Predictions of a model fitted to DFT for real and hypothetical materials (not calculations):

Compound; Space group; Theory; Formation energy [eV/atom]
orthorhombic MgTi4O3N2; Immm; ML-r2SCAN meta-GGA; -2.43
monoclinic Pt10PdIrY4; P21/m; ML-revTPSS; -0.91
NiRh4Pt3; I4/mmm; ML-r2SCAN meta-GGA; -0.03
hexagonal aluminum antimonide (AlSb); P63mc; ML-r2SCAN+rVV10; -0.22
orthorhombic Y2GeP; Cmcm; ML-HSE06 hybrid DFT; -1.39
BaSrPdZrO6; P4/m; ML-r2SCAN meta-GGA; -2.64
rhombohedral Co3Ga2Mn8Ti3Zr2; R3; ML-r2SCAN meta-GGA; -0.20
CdZnPb2As4; I-4; ML-r2SCAN+rVV10; -0.04
Cu2SnTaTe5; C2/m; ML-r2SCAN+rVV10; -0.20
triclinic C11H13CuN5O4; P-1; ML-r2SCAN+rVV10; -0.23
rhombohedral Al7Au3Ga; R-3c; ML-r2SCAN meta-GGA; -0.34
tetragonal Ga5InW4; P4/nmm; ML-r2SCAN meta-GGA; 0.08
monoclinic Pd8CoV2; C2/m; ML-r2SCAN meta-GGA; -0.16
hexagonal Mg7Si2B10; P-6m2; ML-r2SCAN meta-GGA; -0.14
triclinic Be3CdSe4; P-1; ML-r2SCAN+rVV10; -0.81
Na2Ti3O7; P21/m; ML-r2SCAN meta-GGA; -3.04
orthorhombic Ga4NP3; Aea2; ML-r2SCAN meta-GGA; -0.42
Hg2Eu2MnFeTa2O12; C2/m; ML-r2SCAN meta-GGA; -2.43
hexagonal Rh2Pd2Sn5CuGa; P63/mmc; ML-r2SCAN meta-GGA; -0.36
triclinic Pt5Pd5V4Sc2; P1; ML-r2SCAN meta-GGA; -0.68
CoNi4Be; C2/m; ML-r2SCAN meta-GGA; -0.09
C10H16N6O6; P21/c; ML-r2SCAN+rVV10; -0.37
orthorhombic Pt2NpRb5Br2Cl11; Amm2; ML-r2SCAN+rVV10; -1.77
PdCu4Zn15; R-3m; ML-r2SCAN meta-GGA; -0.11